Values estimated by a neural network for materials that may not exist (not first-principles results).

With ML-r2SCAN on a learned potential's paths, we obtain for Ni migration by the vacancy mechanism in Ni3Ag in Pm-3m (path: the easiest) an activation barrier for hopping of 0.92 eV.
Calculations on cobalt vacancy (Va_Co) diffusion in tetragonal Co₂MgNb₂ in P4/mnc (path: the easiest) with ML-r2SCAN on a learned potential's paths yield an activation barrier for hopping of 1.60 eV.
With ML-r2SCAN on a learned potential's paths, we obtain for yttrium vacancy (Va_Y) diffusion in hexagonal YAlO₃ (yttrium monoaluminate) in P6₃/mmc (ion charge: 3, path: the easiest) an activation barrier for hopping of 3.22 eV.
Calculations on oxygen vacancy (Va_O) diffusion in cubic MgO (magnesium monoxide) in F4̄3m (ion charge: -2, path: the easiest) with ML-HSE06 on a learned potential's paths yield an activation barrier for hopping of 1.82 eV.